At the ML-r²SCAN, against HSE06's band edges level, Zn on Al's site in In3AlP4 [I-42m] shows a depth of the deepest CTL from the closest band edge of 0.175 eV.

At the ML-r²SCAN, against HSE06's band edges level, a Nb-on-Zr substitution (Nb_Zr) in SnZrMgO₄ [P2₁/c, monoclinic] shows a depth of the deepest CTL from the closest band edge of 1.13 eV.